These calculated values have been blurred a little, so none is exact

crystal & symmetry & case & functional & remark & result \\
\hline
wurtzite BeO & P63mc & diffusion of the F(O)-V(O) complex, +3 charge state & approximate DFT-HSE06 & The guest and the vacancy have formal charges of one sign, so they may repel, and be kept together only by the definition & barrier to migration along the (0 0 1) plane 2.08 eV \\
beta-Ga2O3 & C2/m & complex formed by substitutional S on the O site and substitutional S on the O site & approximate DFT-HSE06 & S_O–S_O(+4) may not be converged; the host may rearrange around S_O–S_O(+4); S_O(+4) may not be converged; the host may rearrange around S_O(+4) & association energy for Fermi level at the host's own trapped hole's level (isolated defects minus complex) -4.48 eV \\
tetragonal SnO & P4/nmm & Cl hopping between interstitial positions, +1 charge state & approximate DFT-r2SCAN & - & barrier to migration along the (0 0 1) plane 0.78 eV \\
α-Al2O3 & R-3c & complex formed by substitutional Y on the Al site and a H interstitial defect & approximate DFT-HSE06 & - & association energy for Y(Al)^{0} + H(i)^{-1} ⇌ (Y(Al)–H(i))^{-1} (isolated defects minus complex) 0.53 eV \\